Estimated by a model fitted to DFT

[estimated HSE06] ordered Hf0.5Zr0.5O2 [Pc], substitutional Ca impurity at the Hf site paired with a substitutional Sr impurity at the Zr site, ordered alloy phase: binding energy (positive if they attract) (Ca_Hf(-2) + Sr_Zr(-2) → Ca_Hf–Sr_Zr(-4)) = -0.55 eV
[ML-HSE06] monoclinic ZrO2, substitutional Ca impurity at the Zr site paired with a substitutional Mg impurity at the Zr site (remark: shallow levels aren't counted): transition level above valence band (0/-2) = 1.33 eV
[estimated HSE06] 3C-SiC [F-43m], diffusion of the Mn_Si-V_Si complex, q=+1: migration barrier = 6.34 eV
[ML-HSE06] wurtzite ZnO [P63mc], K on Zn's site next to N on O's site (remark: shallow levels aren't counted): transition level above valence band (+2/-1) = 1.19 eV
[estimated HSE06] α-quartz SiO2 [P3221], Cd on Si's site next to Zr on Si's site: binding energy (positive if they attract) (Fermi level at the valence band's top) = 0.51 eV
[ML-HSE06] β-Ga2O3 [C2/m], substitutional Fe impurity at the Ga site paired with a Na interstitial defect: binding energy (positive if they attract) (Fe_Ga(+1) + Na_i(+1) → Fe_Ga–Na_i(+2)) = -0.26 eV
[surrogate HSE06] m-HfO2, substitutional Cu impurity at the Hf site paired with a substitutional N impurity at the O site (remark: shallow levels aren't counted): transition level above valence band (0/-2) = 2.57 eV
[ML-estimated HSE06] diamond-cubic Ge [Fd-3m], interstitial H next to interstitial Li: binding energy (positive if they attract) (Fermi level at the valence band's top) = 0.02 eV